In place of calculations or measurements, all entries below give a machine-learned model's estimate of what the named method would yield. Some random noise has been added.

Going by surrogate HSE06, the binding energy Eb for neutral defects (positive = bound) for the V_Si-In_Si complex in 3C-SiC should be 0.6 eV.
In this work, the pairing energy for neutral pair from neutral constituents (energy released on pairing) for a pair made of a sulfur-for-selenium substitution and the niobium interstitial (S_Se–Nbᵢ) in zinc-blende ZnSe (F-43m) at the surrogate HSE06 level is about 1.0 eV.
For the Co interstitial located at the germanium(111)/tungsten boundary (remark: an idealized interface), we find the surrogate r²SCAN minimum segregation energy (interface minus semiconductor interior, at the most favourable site) to be -1.9 eV.
Turning to C on the Ge sublattice at the junction of yttrium dicarbide (relaxed from COD 1532420) and germanium(111) (remark: an idealized interface), the surrogate r²SCAN segregation energy amounts to -1.1 eV.
Density functional theory with surrogate HSE06 puts the binding energy (positive if they attract) (between neutral defects) for Li on Ce's site next to Ru on Ce's site in ceria (CeO2) (Fm-3m) at 0.12 eV.
The surrogate r2SCAN+rVV10 prediction for the relaxed separation energy per unit area of titanium nitride (001) on disilicon dinitride oxide (110) with B at 0.11 monolayer coverage where the two meet (remark: this method failed its lab check) is 1.9 J/m^2.
System: interstitial Fe attached to a vacant site bordered by two Se in substitutional positions in Si (remark: all defects neutral); functional: surrogate HSE06; interstitial-to-cluster binding energy: 2.0 eV.
For a system consisting of indium(101) deposited over an amount of B equivalent to 0.45 ML on rock salt-structured tantalum nitride (110) (remark: this method has passed no lab check, and failed one on pairs that react), the surrogate r2SCAN+rVV10 relaxed work of separation (impurity left on the energetically preferred surface) is 1.80 J/m^2.
Turning to gold(001) in contact with Si-terminated cobalt monosilicide (111) across an interface containing O at 10.6 atoms per nm² (remark: this method has passed no lab check, and failed one on pairs that react), the surrogate r2SCAN+rVV10 work of separation (relaxed, with the impurity staying on whichever surface gives the lower energy) amounts to 0.55 J/m^2.
We report the surrogate r²SCAN segregation energy (negative when the best interface site is more stable than a site inside the semiconductor) for an extra O atom between lattice sites placed at the niobium-on-SiGe(110) interface (remark: an idealized interface) as -1.4 eV.
The short answer is that the surrogate r²SCAN segregation energy for the Ru2Si/germanium(111) interface with a single Be atom replacing Ge (remark: an idealized interface) is -1.2 eV.
The pairing energy (isolated defects minus complex) for neutral pair from neutral constituents for a substitutional cadmium impurity at the germanium site paired with a substitutional selenium impurity at the oxygen site in α-quartz germanium dioxide, according to surrogate HSE06, is about 2.99 eV.
In surrogate HSE06, the complex binding energy (neutral defects, positive if bound) associated with Ag on Hf's site next to B on Hf's site in HfO2 (Pca21) is about 0.60 eV.
The surrogate r²SCAN data give the impurity-modified work of separation for antimony(0001) on Mo-terminated trimolybdenum silicide (001) with 8.4 atoms/nm² of F trapped beneath the film (remark: not checked against measurements) as 0.12 J/m^2.
Surrogate r2SCAN+rVV10 puts the work of separation for the nickel(111)/Ta-terminated tungsten carbide-structured tantalum nitride (0001) boundary decorated with Al at an areal density of 3.0 nm^-2 (remark: this method has passed no lab check, and failed one on pairs that react) at about 5.3 J/m^2.
For reference, the surrogate HSE06 binding energy (positive if they attract) (between neutral defects) for a complex of substitutional aluminum and an interstitial vanadium atom in diamond-cubic Ge (Fd-3m) is about 1.3 eV.
